Surrogate-model predictions

{"compound": "orthorhombic PtF4(100)/hexagonal WS2(0001) interface", "method": "ML-r2SCAN+rVV10", "interfacial work of separation [J m⁻²]": 0.5}
{"compound": "Ibam Ti6Ge5(010) on F-43m AlSb(110)", "method": "ML-r2SCAN+rVV10", "remark": "this method failed a lab check: work of separation", "interfacial work of separation [J m⁻²]": 1.5}
{"compound": "orthorhombic Fe3C(110)/tetragonal V3B2(110) interface", "method": "ML-r2SCAN+rVV10", "interfacial work of separation [J m⁻²]": 5.6}
{"compound": "I4/mmm In(110) on Pbcn Rh2O3(100)", "method": "ML-r2SCAN+rVV10", "remark": "this method failed a lab check: work of separation", "interfacial work of separation [J m⁻²]": 2.1}
{"compound": "tetragonal AgGaSe2(110)/rhombohedral CdCl2(0001) interface", "method": "ML-r2SCAN+rVV10", "interfacial work of separation [J m⁻²]": 0.2}
{"compound": "hexagonal Ti(0001)/cubic V3Si(100) interface", "method": "ML-r2SCAN+rVV10", "interfacial work of separation [J m⁻²]": 4.5}
{"compound": "tetragonal TiAl3(001)/orthorhombic ZrTe5(010) interface", "method": "ML-r2SCAN+rVV10", "interfacial work of separation [J m⁻²]": 1.2}
{"compound": "Sb(0001)/YF3(001) (β-YF3 type)", "method": "ML-r2SCAN+rVV10", "remark": "this method failed a lab check: a work of adhesion's change between two substrates", "interfacial work of separation [J m⁻²]": 0.3}
{"compound": "tetragonal W2B(211)/orthorhombic Pd3Te2(010) interface", "method": "ML-r2SCAN+rVV10", "interfacial work of separation [J m⁻²]": 3.3}
{"compound": "tetragonal NbIr(100)/tetragonal Ba2ZnN2(101) interface", "method": "ML-r2SCAN+rVV10", "remark": "this method failed a lab check: work of separation", "interfacial work of separation [J m⁻²]": 1.9}
{"compound": "P6/mmm LaGa2(0001) on Fm-3m Ir(110)", "method": "ML-r2SCAN+rVV10", "interfacial work of separation [J m⁻²]": 4.3}
{"compound": "cubic CoSi2(110)/tetragonal Pt3Ge(211) interface", "method": "ML-r2SCAN+rVV10", "interfacial work of separation [J m⁻²]": 3.7}
{"compound": "cubic ZnGa2O4(100)/cubic RuS2(100) interface", "method": "ML-r2SCAN+rVV10", "interfacial work of separation [J m⁻²]": 1.6}
{"compound": "Fm-3m DyH2(111) on Fd-3m HfW2(111)", "method": "ML-r2SCAN+rVV10", "interfacial work of separation [J m⁻²]": 3}
{"compound": "Pm-3m NdCd(110) on Fm-3m PbTe(110)", "method": "ML-r2SCAN+rVV10", "remark": "this method failed a lab check: work of separation", "interfacial work of separation [J m⁻²]": 1.2}
{"compound": "hexagonal Zr5Al3C(10-11)/orthorhombic CsO(011) interface", "method": "ML-r2SCAN+rVV10", "remark": "this method failed a lab check: work of separation", "interfacial work of separation [J m⁻²]": 0.8}